Output of a DFT surrogate (not calculations)

A neutral tin vacancy in cubic Li2PtSn (space group F-43m, #216) (at the Sn-rich extreme) was studied in ML-r2SCAN meta-GGA, where its E_form equals 2.21 eV.
A neutral antimony vacancy in monoclinic B2Sb3N (space group C2/c, #15) (at the Sb-rich extreme) was studied in ML-r2SCAN meta-GGA, where its E_form equals 1.80 eV.
Within ML-r²SCAN+rVV10, a neutral Te vacancy in Ge3PTe2 (space group Immm) (Te-rich) is found to have an E_form of 0.94 eV.
Within ML-r2SCAN meta-GGA, a neutral Si vacancy in Al2GeSiTe6 (space group Cm) (Si-rich) is found to have an E_form of 1.18 eV.
A neutral iridium vacancy in trigonal SrWIrO6 (space group P312, #149) (at the Ir-rich extreme) was studied in ML-r²SCAN+U, where its E_form equals 3.41 eV.
Within ML-r2SCAN meta-GGA, a neutral oxygen vacancy in monoclinic Ba3CaB2PbO8 (space group C2/c, #15) (at the O-rich extreme) is found to have an E_form of 5.59 eV.
Within ML-r2SCAN meta-GGA, a neutral aluminum vacancy in trigonal MgRh3Al2 (space group P-3m1, #164) (at the Al-rich extreme) is found to have an E_form of 4.17 eV.
Within ML-r²SCAN+rVV10, a neutral selenium vacancy in rhombohedral Cs2Rb2Se (space group R-3m, #166) (at the Se-rich extreme) is found to have an E_form of 4.02 eV.
A neutral zinc vacancy in tetragonal ZnCoY2 (space group I4/mmm, #139) (at the Zn-rich extreme) was studied in ML-r2SCAN meta-GGA, where its E_form equals 1.27 eV.
A neutral Na vacancy in NaAg2Pt2 (space group I4/mmm) (Na-rich) was studied in ML-r2SCAN meta-GGA, where its E_form equals 1.91 eV.
A neutral Sn vacancy in Ir2Sn3Ge (space group R3m) (Sn-rich) was studied in ML-r2SCAN meta-GGA, where its E_form equals 1.43 eV.
A neutral Mg vacancy in MgPt2O6 (space group P42/mnm) (Mg-rich) was studied in ML-r2SCAN meta-GGA, where its E_form equals 8.17 eV.
A neutral aluminum vacancy in tetragonal DyFe2Al2B (space group P4/mmm, #123) (at the Al-rich extreme) was studied in ML-r2SCAN meta-GGA, where its E_form equals 2.62 eV.
Within ML-r2SCAN meta-GGA, a neutral N vacancy in Zr24RhMo7N48 (space group Cm) (N-rich) is found to have an E_form of -0.45 eV.
Within ML-r2SCAN meta-GGA, a neutral Na vacancy in CuNaO2 (space group R-3m) (Na-rich) is found to have an E_form of 4.05 eV.
Within ML-r2SCAN meta-GGA, a neutral oxygen vacancy in orthorhombic ordered Hf0.5Ti0.5O2 (space group P2_12_12, #18) (at the O-rich extreme) is found to have an E_form of 5.92 eV.
Within ML-r2SCAN meta-GGA, a neutral barium vacancy in orthorhombic BaAuGa2Sn (space group Imm2, #44) (at the Ba-rich extreme) is found to have an E_form of 3.55 eV.
Within ML-r2SCAN meta-GGA, a neutral silicon vacancy in tetragonal Sr2Bi2Si2OF2 (space group I4/mmm, #139) (at the Si-rich extreme) is found to have an E_form of 0.43 eV.
A neutral sulfur vacancy in orthorhombic HgHfS3 (space group Pnma, #62) (at the S-rich extreme) was studied in ML-r2SCAN meta-GGA, where its E_form equals 1.53 eV.
A neutral Y vacancy in YLaO3 (space group Cmcm) (Y-rich) was studied in ML-r2SCAN meta-GGA, where its E_form equals 12.94 eV.
Within ML-r2SCAN meta-GGA, a neutral oxygen vacancy in orthorhombic KSr2BiO5 (space group Immm, #71) (at the O-rich extreme) is found to have an E_form of 1.85 eV.
A neutral silver vacancy in orthorhombic Ag3InGa2 (space group Pmmn, #59) (at the Ag-rich extreme) was studied in ML-r2SCAN meta-GGA, where its E_form equals 0.31 eV.
Within ML-r2SCAN meta-GGA, a neutral Co vacancy in Ti6Co2Ni (space group Fmmm) (Co-rich) is found to have an E_form of 1.85 eV.
A neutral barium vacancy in orthorhombic BaScIn6 (space group Imm2, #44) (at the Ba-rich extreme) was studied in ML-r2SCAN meta-GGA, where its E_form equals 2.66 eV.